## TlBiS2(0001)/Sr3V2O8(0001) interface
ML-r2SCAN+rVV10 results
remark: this method failed a lab check
work of separation: 0.5 J/m²

## La3TaO7(100)/Nb3S4(10-10) interface
ML-r2SCAN+rVV10 results
remark: this method failed a lab check
work of separation: 1.7 J/m²